SrTi2O5 (strontium titanium oxide) [Pnma] | ML-HSE06 hybrid DFT | estimated band gap E_g: 4.72 eV
Lu2NiGeO6 [R-3] | ML-r2SCAN+U | estimated band gap E_g: 4.11 eV
K3TlTiO2F4 [Cm] | ML-r2SCAN meta-GGA (remark: without LO-TO splitting) | highest phonon wavenumber at q = 0 (without LO–TO splitting): 707 1/cm
Ag (111)/CaWO4 (112) | ML-r2SCAN+rVV10 (remark: this method failed a lab check) | reversible work per unit area to separate the interface into two free surfaces: 0.52 J/m^2
amorphous In67Ga19Zn14 oxide | ML-r2SCAN+rVV10 (remark: a learned potential made the glass) | density: 6.47 g/cm3
amorphous SiO2/HfO2 stack with an oxide layer whose cations are 75% phosphorus and 25% lutetium | ML-r2SCAN meta-GGA (remark: a learned potential made the glass; this method failed a lab check; the HfO2 is largely crystalline) | threshold voltage shift ΔV_th: -0.378 V
SrCeO3 (strontium cerium oxide) [R3c] | ML-r2SCAN meta-GGA | electron band mass: 47 m_0
interface of Sr0.5Ca0.5SnO3 with BiLuO3 (substrate: LSAT(001)) | an ML model of a dielectric-dependent hybrid + spin-orbit coupling (remark: this method failed a lab check) | conduction-band edge of BiLuO3 above that of Sr0.5Ca0.5SnO3: 0.52 eV
Ti2ZrAl intermetallic [P4/mmm] | ML-r2SCAN meta-GGA | E_form: -0.26 eV/atom
Ag2CuMnO4 (silver copper manganese oxide) [P2/m] | ML-r2SCAN+U | valence-band hole effective mass: 1.61 m_0
fcc Al (111) on hexagonal InGaO3 (0001) | ML-r2SCAN+rVV10 with HSE06 band edges (remark: this method failed a lab check) | n-type SBH: -0.38 eV
rhombohedral GeTe (11-20) on monoclinic Al2O3 (100) | ML-r2SCAN+rVV10 with HSE06 band edges | valence-band edge of GeTe above that of Al2O3: 3.02 eV
In0.375Ga0.625As0.4375Sb0.5625/In0.4375Al0.5625As0.875P0.125 on InAs(001) | ML-HSE06 + spin-orbit coupling (remark: this method failed a lab check) | valence-band edge of In0.375Ga0.625As0.4375Sb0.5625 above that of In0.4375Al0.5625As0.875P0.125: 0.55 eV
CaFe2(P2O7)2 [P-1] | ML-HSE06 hybrid DFT | ε_inf: 3.03
Sc3Ni4Zn4 [Pm] | ML-r2SCAN meta-GGA | estimated band gap E_g: 0.00 eV
La2Ir2In [P4/mbm], neutral In vacancy, In-rich | ML-r2SCAN meta-GGA | E_form: 1.79 eV
interface of Si0.03125Ge0.96875 with MgS0.5625Se0.125Te0.3125 (substrate: GaP(001)) | ML-HSE06 + spin-orbit coupling (remark: this method failed a lab check) | valence-band edge of Si0.03125Ge0.96875 above that of MgS0.5625Se0.125Te0.3125: 1.54 eV
CoP3Ir2Pd15 [Cm] | ML-r2SCAN meta-GGA | incompressibility: 189 GPa
Ba6GaFeAu28 intermetallic [P2/m] | ML-r2SCAN meta-GGA | bare plasma frequency ω_pl: 3.15 eV
Zn3CaTe4 [P-43m] | ML-r2SCAN meta-GGA | electron band mass: 0.175 m_0
ScGeH3CO3 [R-3] | ML-r2SCAN meta-GGA | average LTC at 300 K excluding isotope scattering, from r2SCAN Boltzmann transport calculations: 5.2 W/m-K
K2NaLa2(AsO4)3 [I4_1/acd] | ML-r2SCAN meta-GGA | ε_∞ (r2SCAN): 3.07
Ti6NbGa2Co3 intermetallic [P4/mmm] | ML-r2SCAN meta-GGA | bare plasma frequency ω_pl: 2.61 eV
interface of LaAl0.5Sc0.5O3 with KTa0.5Nb0.5O3 (substrate: PrScO3(001)) | an ML model of a dielectric-dependent hybrid + spin-orbit coupling (remark: this method failed a lab check) | valence-band edge of LaAl0.5Sc0.5O3 above that of KTa0.5Nb0.5O3: -0.15 eV